Values estimated by a neural network for real and hypothetical materials (not calculations).

We ran ML-HSE on the (10-11) surface of Tl<sub>4</sub>V<sub>2</sub>H<sub>3</sub>S<sub>7</sub>O<sub>2</sub> (P-3m1) (from the bulk band edges) and found that its ionization potential is 5.52 eV. We ran ML-HSE06+SOC on the interface of Al<sub>0.6875</sub>In<sub>0.3125</sub>N with In<sub>0.0625</sub>Al<sub>0.8125</sub>Ga<sub>0.125</sub>N, strained to Mg<sub>0.25</sub>Zn<sub>0.75</sub>O (0001) (remark: this method failed a lab check) and found that its hole barrier from the first layer into the second is 0.29 eV. We ran an ML model of a dielectric-dependent hybrid+SOC on the interface of Pb<sub>0.5</sub>Sr<sub>0.5</sub>SnO<sub>3</sub> with SrSnO<sub>3</sub>, strained to AgNbO<sub>3</sub> (001) (remark: this method failed a lab check) and found that its hole barrier from the first layer into the second is 1.31 eV. When Mn<sub>7</sub>Zr<sub>3</sub>O<sub>14</sub> (P2<sub>1</sub>) is calculated with ML-r²SCAN+U, the formation energy is -2.65 eV per atom.